Machine-learning estimates, not calculations

With estimated HSE06 hybrid DFT, we obtain for Fe on Al's site next to interstitial Co in wurtzite AlN (space group P63mc) a binding energy (positive if they attract) (Fe_Al(-1) + Co_i(-1) → Fe_Al–Co_i(-2)) of 0.6 eV. With estimated HSE06 hybrid DFT, we obtain for a defect pair of the Mn interstitial and Ge on the Ga site in wurtzite gallium nitride (space group P6_3mc, No. 186) (remark: shallow levels aren't counted) a transition level above valence band (+2/+1) of 1.8 eV. Calculations on Ga on Si's site next to vanadium (V, which isn't a vacancy) on Si's site in 4H-SiC (space group P63mc) with ML-estimated HSE06 hybrid DFT yield a binding energy (positive if they attract) (between neutral defects) of 1.47 eV. With ML-predicted HSE06 hybrid DFT, we obtain for a defect pair of Ta on the Zn site and Mg on the Zn site in zincite (zinc oxide) a binding energy (positive if they attract) (Mg_Zn(0) + Ta_Zn(+2) → Mg_Zn–Ta_Zn(+2)) of 0.03 eV.